Surrogate-model predictions

[ML-estimated HSE06] HfO2 [Pca21], Lu on Hf's site next to Sc on Hf's site (remark: shallow levels aren't counted): ε(0/-2) above the valence band maximum = 1.13 eV
[estimated HSE06] β-Ga2O3, Ni_i interstitial beside F on the O site (remark: shallow levels aren't counted): energy of the +3/+2 transition above the valence band top = 2.03 eV
[estimated HSE06] wurtzite GaN, first-neighbour pair formed by substitutional O on the N site and Si occupying one N site (remark: shallow levels aren't counted): +2/+1 thermodynamic level (from VBM) = 0.78 eV
[surrogate HSE06] wurtzite AlN [P63mc], interstitial H and the Ga-on-Al substitution on neighbouring sites (remark: shallow levels aren't counted): (+1/-1) level measured from the valence band maximum = 3.28 eV